Machine-learning estimates, not calculations

Q: What does ML-r2SCAN+rVV10 give for the K (110)/SrO (001) interface (remark: this method failed a lab check: a work of adhesion's change between two substrates)?
A: The interfacial work of separation is 0.3 J m-2.

Task: estimate the ML-r2SCAN+rVV10 result for orthorhombic CaTi₂O₄ (010) covered by hexagonal Nb₃S₄ (101̄0).
Answer: interfacial work of separation 1.7 J m-2

Q: What does ML-r2SCAN+rVV10 give for I4/mmm VNi3(112) on C2/m In2Ge2O7(010) (remark: this method failed a lab check: work of separation)?
A: The interfacial work of separation is 2.48 J m-2.

Q: What does ML-r2SCAN+rVV10 give for cubic KH (110) covered by tetragonal ZnSnP₂ (110)?
A: The interfacial work of separation is 1.25 J m-2.

Q: What does ML-r2SCAN+rVV10 give for Pm-3m LiTl(100) on Pm-3m AuZn(110)?
A: The interfacial work of separation is 1.75 J m-2.

Q: What does ML-r2SCAN+rVV10 give for Pnma MgB4(100) on P-3m1 SrMg2As2(0001)?
A: The interfacial work of separation is 1.17 J m-2.

Q: What does ML-r2SCAN+rVV10 give for cubic LaPd₃ (111) covered by hexagonal PdTe (101̄0)?
A: The interfacial work of separation is 1.77 J m-2.

Q: What does ML-r2SCAN+rVV10 give for orthorhombic SrCaSi (100) covered by orthorhombic Cs₂S (001)?
A: The interfacial work of separation is 0.62 J m-2.

Task: estimate the ML-r2SCAN+rVV10 result for the Co (0001)/diamond-structured C (001) interface (remark: this method failed its lab check).
Answer: interfacial work of separation 3.61 J m-2

Task: estimate the ML-r2SCAN+rVV10 result for cubic CoSi₂ (110) covered by TaN (101̄0) (P6̄m2).
Answer: interfacial work of separation 2.63 J m-2

Task: estimate the ML-r2SCAN+rVV10 result for hexagonal Mo₂GaC (0001) covered by cubic ZrN (100).
Answer: interfacial work of separation 3 J m-2

Task: estimate the ML-r2SCAN+rVV10 result for orthorhombic YAlO₃ (100) covered by rhombohedral LiPb (011̄2) (remark: this method failed a lab check: work of separation).
Answer: interfacial work of separation 1.32 J m-2